Estimates, from a fitted model

For each compound: ML-estimated bandgap [eV]; ML-estimated bulk modulus B [GPa]; ML-estimated characteristic Debye temperature [K]; ML-estimated static relative permittivity
NdRbS$_4$Si, 3.58 26 226 10.7
EuInO$_3$, 3.16 170 405 17.2
Cs$_3$LaO$_8$Sb$_2$, 4.09 45 245 11.7
F$_{12}$Rh$_2$Yb, 1.99 25 228 6.1
In$_{0.37}$Ag$_{1.63}$Se$_{2.1}$, 0.74 54 167 15.4
Cu3Ca0.1483Zn0.8407N, 1.20 130 330 19.1
NdV1.4Nb0.6BiO8, 2.67 110 341 25.9
DyNaO$_8$Pt$_6$, 0.81 220 317 15.4
Cs3As0.29Au1.71Cl9, 2.01 11 120 5.7
Tl$_{0.8}$Cs$_{0.2}$I, 2.86 13 96.2 14.0
Cs$_2$Tl$_{0.99}$K$_{0.01}$Cl$_5$, 3.29 11 119 7.5
Cl$_2$KNO$_3$Zn$_2$, 4.70 22 220 5.5
Ba3FeSe4Cl, 1.34 37 200 12.9
AsCsS$_2$, 2.63 13 141 9.8
Ba$_2$Cu$_2$O$_2$S$_2$Zn, 2.59 75 294 17.7
Pr$_{0.5}$Sm$_{0.5}$PS$_4$, 2.79 45 270 11.5
KCu$_{1.94}$Tl$_{0.06}$BiS$_3$, 1.30 33 215 22.4
Dy$_4$S$_4$Se$_3$, 1.57 66 242 16.2
LiInBr$_{0.24}$I$_{3.76}$O$_{12}$, 4.24 31 235 10.8
InMnO$_5$V, 1.85 120 430 13.5
Cr$_2$O$_{1.2}$Se$_{1.8}$, 0.88 68 299 14.9
ZnCu3O4, 1.59 110 352 10.5
H$_5$InO$_9$P$_2$, 5.51 37 396 6.2
I4/mmm Ge$_2$O$_5$Se$_2$Sm$_2$, 2.63 90 311 13.1
AgEuSbSe$_3$, 1.32 39 176 23.7
Ca2LaNbO6, 4.05 130 460 30.5
AsBrCd$_3$S$_4$, 2.54 35 205 12.9
Na4Cd(SiSe3)2, 2.67 27 199 9.7
CsPdCl$_{2.11}$Br$_{0.89}$, 2.01 13 133 6.0
Pnma K1.16Sc0.472In0.708Sb0.66O4, 3.73 110 433 11.6
Br$_2$ClPbTl, 2.98 22 118 32.8
Co2BiBO6, 1.66 120 388 18.6